{"formula": "a-Hf0.65Mg0.35O1.65", "xc": "ML-r²SCAN+rVV10", "remark": "a learned potential made the glass", "Young's modulus (Y) [GPa]": 145}
{"formula": "a-Al0.36Hf0.32La0.32O1.66", "xc": "ML-r²SCAN+rVV10", "remark": "a learned potential made the glass", "Young's modulus (Y) [GPa]": 112}
{"formula": "a-SiAlBaOxNy (Si:Al:Ba = 81:11:8, O:N = 77:23)", "xc": "ML-r²SCAN+rVV10", "remark": "a learned potential made the glass", "Young's modulus (Y) [GPa]": 94}
{"formula": "amorphous Bi52Si24B24 oxide", "xc": "ML-r²SCAN+rVV10", "remark": "a learned potential made the glass", "Young's modulus (Y) [GPa]": 50.5}